Values estimated by a neural network.

- Y2Th2GaSi (P3m1, #156): ML-r2SCAN meta-GGA E_form -0.48 eV/atom